ML estimates for known or invented materials (not first-principles results)

Ag3Ga4LiTe6Se2 (space group #161) was studied in ML-r2SCAN+rVV10 shifted to the HSE06 gap, where its optical anisotropy Δn (589 nm) equals 0.129.

strontium metaphosphate (space group #162) was studied in ML-r2SCAN shifted to the HSE06 gap, where its optical anisotropy Δn (589 nm) equals 0.026.

IrRbS2 (space group #166) was studied in ML-r2SCAN shifted to the HSE06 gap, where its optical anisotropy Δn (589 nm) equals 0.71.

W2Fe6Mg3O18 (space group #160) was studied in ML-r2SCAN+U shifted to the HSE06 gap, where its optical anisotropy Δn (589 nm) equals 0.102.

Within ML-r2SCAN shifted to the HSE06 gap, Y4LaB3O12 (space group #2) is found to have an optical anisotropy Δn (589 nm) of 0.047.

Within ML-r2SCAN shifted to the HSE06 gap, Ag2InCsO3 (space group #2) is found to have an optical anisotropy Δn (589 nm) of 0.096.

Within ML-r2SCAN+rVV10 shifted to the HSE06 gap, Ag3Tb2CsTe5 (space group #63) is found to have an optical anisotropy Δn (589 nm) of 0.28.

Within ML-r2SCAN+rVV10 shifted to the HSE06 gap, InTl2NaF4 (space group #65) is found to have an optical anisotropy Δn (589 nm) of 0.207.

Sr2PbO6H6 (space group #148) was studied in ML-r2SCAN+rVV10 shifted to the HSE06 gap, where its optical anisotropy Δn (589 nm) equals 0.0195.

RbMg4TeH7OF6 (space group P-1) was studied in ML-r2SCAN shifted to the HSE06 gap, where its optical anisotropy Δn (589 nm) equals 0.066.

Within ML-r2SCAN shifted to the HSE06 gap, Cu2SrP2S6 (space group #2) is found to have an optical anisotropy Δn (589 nm) of 0.28.

C4H12GaNiO (space group #14) was studied in ML-r2SCAN+rVV10 shifted to the HSE06 gap, where its optical anisotropy Δn (589 nm) equals 0.079.

Within ML-r2SCAN+rVV10 shifted to the HSE06 gap, AlFeGeTe4 (space group #82) is found to have an optical anisotropy Δn (589 nm) of 0.44.

Bi2Tl3LiNa2Cs12As6 (space group #156) was studied in ML-r2SCAN+rVV10 shifted to the HSE06 gap, where its optical anisotropy Δn (589 nm) equals 0.65.

Pr5Ge3N9 (space group #64) was studied in ML-r2SCAN shifted to the HSE06 gap, where its optical anisotropy Δn (589 nm) equals 0.067.

Within ML-r2SCAN shifted to the HSE06 gap, V6BaCs4O18 (space group #161) is found to have an optical anisotropy Δn (589 nm) of 0.032.

InSrBaF7 (space group #62) was studied in ML-r2SCAN shifted to the HSE06 gap, where its optical anisotropy Δn (589 nm) equals 0.0083.

RhCoNaF6 (space group #149) was studied in ML-r2SCAN+U shifted to the HSE06 gap, where its optical anisotropy Δn (589 nm) equals 0.080.

Within ML-r2SCAN+U shifted to the HSE06 gap, NiRbO2 (space group #12) is found to have an optical anisotropy Δn (589 nm) of 0.65.

Within ML-r2SCAN shifted to the HSE06 gap, SrGaAgBiF9 (space group P-1) is found to have an optical anisotropy Δn (589 nm) of 0.0251.

Lu3NO3 (space group Pnma) was studied in ML-r2SCAN shifted to the HSE06 gap, where its optical anisotropy Δn (589 nm) equals 0.071.

Within ML-r2SCAN+rVV10 shifted to the HSE06 gap, Mg4RbAs2P (space group #123) is found to have an optical anisotropy Δn (589 nm) of 0.051.

Fe2VO3(AsO4) (space group Cm) was studied in ML-r2SCAN+U shifted to the HSE06 gap, where its optical anisotropy Δn (589 nm) equals 0.27.

Within ML-r2SCAN shifted to the HSE06 gap, RuRb2O3 (space group #176) is found to have an optical anisotropy Δn (589 nm) of 0.163.